Values estimated by a neural network for materials that may not exist (not first-principles results)

When Pb3Cs3S2Cl11 in C2, monoclinic is calculated with ML-r2SCAN with spin–orbit coupling, the spin splitting of the conduction band is 27 meV.
We ran ML-r2SCAN+U on GdSb2O4I in P21/c, monoclinic and found that its electron effective mass for density of states calculations is 0.6 m_0.
We ran ML-r²SCAN on AlPt2YCa in I-4m2, tetragonal and found that its reflectance at 550 nm is 48 %.
We ran ML-r²SCAN on SnGa3Ag4Gd2 in P-4m2, tetragonal and found that its CIE L* is 79.
We ran ML-r2SCAN+U+rVV10 on Mn2NiO6 in P-31m, trigonal and found that its charge-current spin polarization P_j is 99 %.
When Zn3LiSi in Cmcm, orthorhombic is calculated with ML-r²SCAN, the elastic modulus is 101 GPa.
We ran ML-r2SCAN+U shifted to the HSE06 gap on Ca2PbFeC4O12 in P-1, triclinic and found that its predicted E_onset − E_g is 0.72 eV.
When Cu4Er3Si2 in C2/m, monoclinic is calculated with ML-r²SCAN, the real part of the dielectric function at 633 nm is -8.
We ran ML-r²SCAN on Cd5SeS4 in C2/m, monoclinic (temp. 300 K) and found that its wavenumber below which vibrational modes carry 50% of the heat current is 32 cm-1.
When Bi2InS4F in C2/m is calculated with ML-r2SCAN with spin–orbit coupling, the valence-band spin-splitting coefficient α is 0.000 eV Å.
When Mo3Zn3Sr8P4O30 in P21, monoclinic is calculated with ML-r2SCAN shifted to the HSE06 gap, the Abbe coefficient is 37.
When Zn4S3Cl2 in I-4m2, tetragonal is calculated with ML-r2SCAN+rVV10, the m_h* (ab plane) is 1.0 m_0.
We ran ML-r²SCAN on IrNi6W in Fmmm, orthorhombic and found that its C66 is 142 GPa.
When BeGe2B2O8 in I41/acd is calculated with ML-r2SCAN shifted to the HSE06 gap, the birefringence value (Δn) at λ = 589 nm is 0.010.
We ran ML-r²SCAN on Ni7Mn2Sc2P5 in P3m1, trigonal and found that its C13 is 102 GPa.
We ran ML-r²SCAN on Sn2Tl3 in R-3m, rhombohedral and found that its hydrostatic bulk modulus is 39 GPa.